These calculated values have been blurred a little, so none is exact

gallium(III) arsenide, defect pair of substitutional carbon on the arsenic site and a gallium vacancy defect / approximate hybrid DFT (HSE06) (remark: C_As–v_Ga can rearrange into a lower defect) / ε(2−/3−) − E_v: 1.15 eV